ML estimates for materials that may not exist.

Within ML-r²SCAN, the interface between Mg₃Y and a-HfO₂ (remark: a learned potential made the glass; this method failed a lab check) is found to have an effective gate work function φ_m,eff of 3.26 eV.
Within ML-r²SCAN, the interface between largely disordered AuHf and a-Al₂O₃ (remark: a learned potential made the glass; this method failed a lab check) is found to have an effective gate work function φ_m,eff of 3.76 eV.